Estimated by a model fitted to DFT

monoclinic zirconium(IV) oxide in No. 14, pair made of substitutional Li on the Zr site and interstitial vanadium by ML-estimated hybrid DFT (HSE06) -> E_bind (energy released on pairing) for Fermi energy at the conduction band edge 0.37 eV
wurtzite zinc monoxide, C_O-Ni_i complex by ML-estimated hybrid DFT (HSE06) -> E_bind (energy released on pairing) for neutral pair from neutral constituents 1.77 eV
β-gallium sesquioxide, Ta_Ga-N_i complex by ML-estimated hybrid DFT (HSE06) -> E_bind (energy released on pairing) for Fermi level at the host's own trapped hole's level -1.9 eV
TiO2 in P42/mnm, Ga migration by the vacancy mechanism, rutile, on O's site, paired with a vacancy of O, charge -1 by estimated hybrid DFT (HSE06) -> migration barrier 2.3 eV
cuprite (red copper oxide), Mg_Cu-Te_O complex by ML-estimated hybrid DFT (HSE06) -> E_bind (energy released on pairing) for Mg_Cu (q = -1) + Te_O (q = 0) -> (Mg_Cu–Te_O) (q = -1) 0.36 eV
alpha-gallium mononitride, Be_Ga-N_Ga complex by estimated hybrid DFT (HSE06) -> E_bind (energy released on pairing) for Be_Ga (q = -1) + N_Ga (q = +2) -> (Be_Ga–N_Ga) (q = +1) 1.41 eV
CdTe in F-43m, W migration by the vacancy mechanism, zinc-blende, on Cd's site, paired with a vacancy of Cd, charge -2 by ML-DFT (r2SCAN) -> migration barrier 1.59 eV
indium gallium zinc oxide in No. 10, O_Ga-K_i complex, compositionally ordered alloy by ML-estimated hybrid DFT (HSE06) -> E_bind (energy released on pairing) for neutral pair from neutral constituents 1.83 eV
monoclinic HfO2 in P21/c, Na on Hf's site next to interstitial Cu by ML-estimated hybrid DFT (HSE06) -> E_bind (energy released on pairing) for Na_Hf (q = -3) + Cu_i (q = -1) -> (Na_Hf–Cu_i) (q = -4) 0.05 eV
bixbyite diindium trioxide in No. 206, Ga_In-C_i complex by ML-hybrid DFT (HSE06) -> E_bind (energy released on pairing) for neutral pair from neutral constituents 0.7 eV
alpha-quartz silicon(IV) oxide in No. 154, K_Si-V_Si complex by ML-estimated hybrid DFT (HSE06) -> E_bind (energy released on pairing) for Fermi energy at the valence band edge 4.85 eV
w-aluminium nitride, P_Al-S_N complex by ML-predicted hybrid DFT (HSE06) -> E_bind (energy released on pairing) for P_Al (q = 0) + S_N (q = +1) -> (P_Al–S_N) (q = +1) 1.06 eV
4H-carborundum, V_C-mediated S_C diffusion, singly negative by ML-estimated DFT (r2SCAN) -> migration barrier 3.7 eV
hexagonal lanthanum sesquioxide in No. 164, Al_La-Si_La complex by estimated hybrid DFT (HSE06) -> E_bind (energy released on pairing) for Al_La (q = 0) + Si_La (q = +1) -> (Al_La–Si_La) (q = +1) 0.32 eV
zinc-blende gallium monophosphide in No. 216, Cu_i-Ni_i complex by ML-estimated hybrid DFT (HSE06) (remark: shallow levels aren't counted) -> (+1/-1) level relative to the valence band maximum 1.86 eV
ZrSiO4 in I41/amd, O on Zr's site next to interstitial Co by ML-hybrid DFT (HSE06) (remark: shallow levels aren't counted) -> (+2/+1) level relative to the valence band maximum 1.92 eV